| Crystal | Space group | Theory | Result |
|---|---|---|---|
| AgHf6Sc2 | P-62m | an ML model of the bands' velocities (r2SCAN, with PBEsol's spin-orbit correction) | r2SCAN plasma frequency 2.7 eV |
| Au10Hg3In8Na6Pd31 | P4/mmm | ML-r²SCAN | Drude plasma frequency 4.0 eV |
| MgPd6Sc5 | Immm | ML-r²SCAN | Drude plasma frequency 5.3 eV |
| BeBiSn6 | C2/m | ML-r²SCAN | Drude plasma frequency 4.9 eV |
| Hf2MgP3 | P-3m1 | ML-r²SCAN | Drude plasma frequency 4.0 eV |
| Ba8Bi5Te | I-4 | ML-r2SCAN+rVV10 | Drude plasma frequency 1.3 eV |
| HfNi3Pt4 | P3m1 | ML-r²SCAN | Drude plasma frequency 3.8 eV |
| Mn3SnZr2 | P63/mmc | ML-r²SCAN | Drude plasma frequency 1.8 eV |